Estimated by a model fitted to DFT

We ran ML-r²SCAN+rVV10 on GdSb(100) deposited on HfTe₃(001) and found that its interfacial work of separation is 0.97 J m-2.